According to ML-DFT (PBEsol), the Hf$_2$Pt$_3$TiZn$_3$(10-10) surface (P6$_3$/mmc, No. 194) has a surface energy σ of 1.83 J/m².